Estimates for ideal, clean interfaces

According to ML-estimated r2SCAN+rVV10, orthorhombic Cr3C2 (100) on tetragonal TiH2 (101) has a work of separation of 3.4 J/m2. At the ML-estimated r2SCAN+rVV10 level, the CoAl (110)–MgSiN2 (100) interface (remark: this method failed its lab check) shows a work of separation of 2.15 J/m2. At the ML-estimated r2SCAN+rVV10 level, hexagonal Ti (10-10) on cubic CoO (100) (remark: this method failed a lab check: work of separation) shows a work of separation of 2.77 J/m2. According to ML-estimated r2SCAN+rVV10, P63/mmc Zr(10-11) on F-43m YNiSb(110) (remark: this method failed a lab check: work of separation) has a work of separation of 2.72 J/m2. According to ML-estimated r2SCAN+rVV10, cubic K2Pt (110) on orthorhombic Ge2ON2 (110) has a work of separation of 1.78 J/m2. At the ML-estimated r2SCAN+rVV10 level, tetragonal FePd (101) on rhombohedral KNdTe2 (10-11) (remark: this method failed a lab check: work of separation) shows a work of separation of 0.94 J/m2. According to ML-estimated r2SCAN+rVV10, α2-Ti3Al (0001) on hexagonal NiSb (0001) has a work of separation of 4.09 J/m2. At the ML-estimated r2SCAN+rVV10 level, fluorite-type NiSi2 (111) on monoclinic MgV2O6 (001) (remark: this method failed a lab check: work of separation) shows a work of separation of 0.95 J/m2. According to ML-estimated r2SCAN+rVV10, rhombohedral Ti5Al2C3 (0001) on trigonal BaMg2Bi2 (0001) (remark: this method failed a lab check: work of separation) has a work of separation of 2.12 J/m2. At the ML-estimated r2SCAN+rVV10 level, hexagonal Ti (0001) on hexagonal Nb3Te4 (10-10) shows a work of separation of 2.5 J/m2. At the ML-estimated r2SCAN+rVV10 level, Fm-3m Au(111) on Pmn21 Ag3AsS4(010) (remark: this method failed a lab check: work of separation) shows a work of separation of 0.9 J/m2. According to ML-estimated r2SCAN+rVV10, cubic Cu3NbSe4 (100) on PbFCl-type NdSF (001) has a work of separation of 0.82 J/m2. According to ML-estimated r2SCAN+rVV10, P4/mbm Mo3B2(100) on I222 Ag2BaSnS4(001) (remark: this method failed a lab check: work of separation) has a work of separation of 2.34 J/m2. At the ML-estimated r2SCAN+rVV10 level, Fd-3m Si(111) on P63/m PrBr3(10-10) shows a work of separation of 0.5 J/m2. According to ML-estimated r2SCAN+rVV10, cubic ZrB12 (110) on tetragonal GeO2 (100) (remark: this method failed a lab check: work of separation) has a work of separation of 2.67 J/m2. According to ML-estimated r2SCAN+rVV10, Pm-3m NbIr3(100) on Pnma SrNbO3(101) has a work of separation of 4.01 J/m2.